A fitted model's guesses for real and hypothetical materials.

Formula, Theory, Interface energy [J/m^2]
HfRu/CdSe (0001) stack, ML-r²SCAN, 0.5
Y₂Au/4H-SiC (0001) stack, ML-r²SCAN, 1.3
RhIn/Si (110) stack, ML-r²SCAN, -0.1
Ni₂Ge/4H-SiC (000-1) stack, ML-r²SCAN, 1.4
YPd₃/AlP (001) stack, ML-r²SCAN, 0.4
"PdSb₂/Si (100) stack, with Ge segregated at the interface", ML-r²SCAN, 0.8
FeNi on GaN(0001), ML-r²SCAN, 2.8
W5Si3 on Ge(001), ML-r²SCAN, 1.5
PtCoO2 on AlAs(001), ML-r²SCAN, -3.8
Hf5Sn3 on β-Ga2O3(010), ML-r²SCAN, -1.6
LaRu2 on ZnO(0001), ML-r²SCAN, -4.5
ZrRu₂/Ge (100) stack, ML-r²SCAN, 0.3